MgGeO3 in P21/c, Mg migration by the vacancy mechanism, charge: 2, path: the easiest | ML-r²SCAN on a learned potential's paths | migration barrier: 1.54 eV
KSb3O4Br2 in Amm2, Br migration by the vacancy mechanism, charge: 2, path: the easiest | ML-HSE06 on a learned potential's paths | migration barrier: 0.68 eV